Estimates only: a machine-learned model predicted what each named method would give, and no value below is a calculation or measurement. Some random noise has been added.

Going by surrogate HSE06, the pair dissociation energy (energy needed to split the neutral pair into isolated neutral defects) for the 1NN complex of one Hf atom in an interstitial position with the Be-on-Si substitution in orthorhombic Si2N2O should be 6.7 eV.
Surrogate HSE06 pairing energy (isolated neutral defects minus neutral pair, positive if bound) for a complex of the Ni_i defect and an interstitial Ni atom at nearest-neighbour separation in α-Al2O3: 1.17 eV.
In the case of an interface holding S at a dose of 3.6e14 cm^-2 between TiN(001) and NbB(010) (CrB structure) (remark: not checked against measurements), the film-substrate work of separation (including relaxation, with the impurity remaining on the surface where it is more stable) from surrogate r2SCAN is 0.23 J/m².
In the case of HfO2(101) (tetragonal zirconia structure) covered first with S at an areal density of 4.5 nm^-2 and then with Os(0001) (remark: not checked against measurements), the impurity-modified work of separation from surrogate r2SCAN is 0.2 J/m².
With surrogate r2SCAN, the dopant segregation energy (positive if the dopant prefers the semiconductor interior to every interface site) for an extra Co atom between lattice sites at an interface site in the Na/Si(001) stack (remark: an idealized interface) is -1.4 eV.
In surrogate HSE06, the association energy (energy released on pairing, with all species neutral) associated with Si at a site normally held by B paired with the B monovacancy at nearest-neighbour distance in zinc-blende BAs is about 1.3 eV.
The surrogate HSE06 result for the association energy (energy released on pairing, with all species neutral) of an extra O atom between lattice sites adjacent to the Ni_Ge substitutional defect in germanium is 0.5 eV.
Result for Sr(001)/LaScO3(100) (orthorhombic perovskite structure) with F impurities at 2.9e14 cm⁻² between film and substrate (remark: not checked against measurements), surrogate r2SCAN level, relaxed work of separation (cost per unit area of detaching the film, with the impurity on the more favourable face): 0.9 J/m².
As for an interstitial Cl atom at the interface of Si(001) with an overlayer of ScPd3 (relaxed from COD 1523568) (remark: an idealized interface), the solute segregation energy (energy with the dopant at its preferred interface site less that with it in the semiconductor) with surrogate r2SCAN comes out at -3.1 eV.
For silicon containing S at an interstitial site attached to a dopant-vacancy complex of composition C3V, we find the surrogate HSE06 incremental binding energy (separate cluster and interstitial minus the combined complex, all neutral) to be 4.1 eV.
At the surrogate HSE06 level, the neutral complex binding energy for Hf on the B sublattice next to a single S atom replacing N in cubic BN is -0.1 eV.
If you need the segregation energy for Na at an interstitial site at the boundary between Si(111) and a film of Pt (remark: an idealized interface), surrogate r2SCAN gives -1.95 eV.
For substitutional Mg at an interface site in the Mg/Si(001) stack (remark: an idealized interface), the surrogate r2SCAN interface segregation energy (lowest-energy interface site minus semiconductor bulk site) is -2.47 eV.
In the case of the Mo(110)/tetragonal zirconia-type HfO2(001) interface after the addition of 6.3e14 atoms/cm² of O (remark: this method failed a lab check: a work of adhesion's change between two substrates), the relaxed work of separation (impurity left on the energetically preferred surface) from surrogate r2SCAN+rVV10 is 2.2 J/m².
